| compound | symmetry | functional | efficiency of an ideal solar cell 0.5 μm thick by direct absorption [%] |
|---|---|---|---|
| Ga2SiSb2O10 | P-1, #2 | ML-r2SCAN shifted to the HSE06 gap | 0.1 |
| Se4H5CuO6 | P21, #4 | ML-r2SCAN+rVV10 shifted to the HSE06 gap | 3.0 |